Values estimated by a neural network for materials that may not exist (not simulated directly)

face-centered cubic magnesium, dilute Al solute / ML-DFT-r2SCAN / heat of solution from its element -0.1 eV
orthorhombic Hg3S7Zr2 in Pnma / ML-r2SCAN+rVV10 / bulk modulus 47 GPa
orthorhombic I4O12PbZn in Cmm2 / ML-DFT-r2SCAN / electronic permittivity by r2SCAN 4.2
triclinic CGeZn in P1 / ML-r2SCAN, quasi-harmonic to first order / mean linear thermal expansion at 300 K by r2SCAN 9 10⁻⁶/K
MgO (110) covered by RuAl (110) / ML-r2SCAN+rVV10 with HSE06 band edges / electron barrier 2.9 eV
a-Ta2O5-SiO2-TiO2 (38.9 mol% Ta2O5 and 13.9 mol% TiO2, balance SiO2) / ML-DFT-r2SCAN (remark: a learned potential made the glass) / formation energy -2.9 eV/atom
4H-SiC (0001)/LaZn5 interface / ML-r2SCAN with HSE06 band edges (remark: this method failed a lab check) / electron barrier 1.2 eV
YAuTiO5 in P21/c / ML-DFT-r2SCAN / estimated band gap 2.1 eV
amorphous Si65Y20Ta15 oxide / an ML model of a learned potential / density 3.6 g/cm³
Ba4Ta2ZnCu4As8 in C2 / ML-DFT-r2SCAN / mean electron effective mass 0.7 m_e
Mg6MnCrO8 in P4/mmm / ML-DFT-HSE06 / estimated band gap 0.3 eV
orthorhombic Sb2Sc6SeTe3 in Amm2 / ML-r2SCAN+rVV10 / formation energy -1.3 eV/atom
tetragonal KSSe2 in I-42d / ML-DFT-HSE06 / estimated band gap 2.0 eV
Al4Au5 in I4/mmm, (109) surface / ML-DFT-r2SCAN / work function 4.6 eV
TiSi2 (010) [Cmcm]/HfO2 (010) [Pbca] interface / ML-r2SCAN+rVV10 with HSE06 band edges (remark: this method failed a lab check) / electron barrier 1.3 eV
SiGe (100)/Rh interface / ML-DFT-r2SCAN / interface energy -3.2 J/m²